BaCu2SnTe4 (RT): ML-estimated electron affinity = 3.48 eV